Predictions of a model fitted to DFT for materials that may not exist:

With ML-DFT-r2SCAN, we obtain for K4UTl2Pt5S11 (space group P-1, triclinic) a shear modulus of 12.6 GPa.
With ML-DFT-r2SCAN, we obtain for Sr2(SO4)(OH)2 (space group C2/c) a shear modulus of 28.4 GPa.